## In0.3125Al0.6875As0.5625P0.4375/Zn0.5625Mg0.4375S0.75Te0.25 on ZnSe(001)
ML-HSE06 + spin-orbit coupling results
remark: this method failed a lab check
valence band offset (In0.3125Al0.6875As0.5625P0.4375 relative to Zn0.5625Mg0.4375S0.75Te0.25): 0.52 eV

## InAs/Zn0.25Cd0.5Mg0.25Se heterojunction, strained to InAs (001)
ML-HSE06 + spin-orbit coupling results
remark: this method failed a lab check
valence band offset (InAs relative to Zn0.25Cd0.5Mg0.25Se): 0.91 eV